Surrogate-model predictions for materials that may not exist.

Formula  Symmetry  System  Theory  Remark  Result
AlP<sub>0.6875</sub>As<sub>0.3125</sub>/GaP<sub>0.5625</sub>As<sub>0.4375</sub> heterostructure, (001) orientation, at the in-plane lattice constant of GaAs<sub>0.4375</sub>P<sub>0.5625</sub>  -  -  ML-HSE06 with spin–orbit coupling  this method failed a lab check  VBO (AlAs<sub>0.3125</sub>P<sub>0.6875</sub> relative to GaAs<sub>0.4375</sub>P<sub>0.5625</sub>) -0.7 eV
ordered Mg<sub>0.5</sub>Cd<sub>0.5</sub>Se  P3m1, trigonal  substitutional Al impurity at the Mg site  ML-HSE  further charges may be stable  transition level ε(1+/0) measured from the VBM 2.3 eV